Machine-learning estimates for possibly hypothetical materials (not first-principles results).

Sn3AuIn4La2 (space group P-4m2) / ML-r2SCAN meta-GGA / optical reflectivity R at 650 nm: 64.2 %
Al2NiZr2 (space group Fm-3m) / ML-r2SCAN meta-GGA / optical reflectivity R at 650 nm: 53.7 %
Zn3PdLa (space group Cmcm) / ML-r2SCAN meta-GGA / optical reflectivity R at 650 nm: 67.2 %
Al3Co2Fe3 (space group R-3m) / ML-r2SCAN meta-GGA / optical reflectivity R at 650 nm: 52.0 %
NbSi6W5 (space group Immm) / ML-r2SCAN meta-GGA / optical reflectivity R at 650 nm: 50.3 %
Sn3Rh (space group P42/mnm) / ML-r2SCAN meta-GGA / optical reflectivity R at 650 nm: 60.1 %
Sn2S (space group P-3m1) / ML-r2SCAN meta-GGA / optical reflectivity R at 650 nm: 53.3 %
Y2AlSc5 (space group I4/mcm) / ML-r2SCAN meta-GGA / optical reflectivity R at 650 nm: 57.7 %
Ba2CoRu3 (space group R-3m) / ML-r2SCAN meta-GGA / optical reflectivity R at 650 nm: 59.9 %
PbLaS (space group P4/nmm) / ML-r2SCAN meta-GGA / optical reflectivity R at 650 nm: 47.3 %
La2GaN (space group Cccm) / ML-r2SCAN+rVV10 / optical reflectivity R at 650 nm: 48.6 %
Rh5Mn (space group P-62m) / ML-r2SCAN meta-GGA / optical reflectivity R at 650 nm: 74.5 %
In26AgSb13As13I (space group I4/mmm) / ML-r2SCAN meta-GGA / optical reflectivity R at 650 nm: 48.6 %
Ni2SnHgSe3S (space group Immm) / ML-r2SCAN+rVV10 / optical reflectivity R at 650 nm: 40.8 %
Au2Ir4Sn4Zr (space group Pmm2) / ML-r2SCAN meta-GGA / optical reflectivity R at 650 nm: 50.1 %
PdRuZrNi (space group F-43m) / ML-r2SCAN meta-GGA / optical reflectivity R at 650 nm: 56.7 %